Approximate values: calculated results with some random noise added.

The short answer is that the approximate DFT (r2SCAN) work per unit area to separate the interface without relaxation for amorphous ZrO$_2$ covered by largely disordered Re$_3$Ca (remark: a learned potential made the glass) is about 4.44 J m-2.
With the approximate DFT (r2SCAN) functional, the work per unit area to separate the interface without relaxation for largely disordered Al3Ru on amorphous ZrO2 with 2 O/nm² between them (remark: a learned potential made the glass) works out to 3.44 J m-2.
The approximate DFT (r2SCAN) number for the work per unit area to separate the interface without relaxation of amorphous HfSiO$_4$ covered by Ti (remark: a learned potential made the glass) is about 3.5 J m-2.
[approximate DFT (r2SCAN)] The work per unit area to separate the interface without relaxation for amorphous ZrO$_2$ covered by Ru$_3$Be (remark: a learned potential made the glass) is about 2.4 J m-2.
